| Compound | Symmetry | Case | Functional | Result |
|---|---|---|---|---|
| Au₅Ca₁₀Sr₁₈Ba₂₇ | P-6m2, No. 187 | - | ML-r2SCAN meta-GGA | intrinsic resistivity at 300 K 94 μΩ-cm |
| Ca3CuAl3Bi2 | P-62m | - | ML-r2SCAN meta-GGA | enthalpy of formation -0.51 eV/atom |
| CoBiSr₂O₆ | I4/m, No. 87 | - | ML-r2SCAN+U | predicted Eg 0.96 eV |
| Be₅K₂As₄ | Cmcm, No. 63 | Be diffusing interstitially, ion charge: 3, path: the easiest | ML-r2SCAN on a learned potential's paths | Em 0.63 eV |